Surrogate-model predictions

{"compound": "CaAg(010) (Cmcm)/Fe₃C(010) (Pnma) junction", "method": "ML-predicted r²SCAN+rVV10", "work of separation [J/m^2]": 2.28}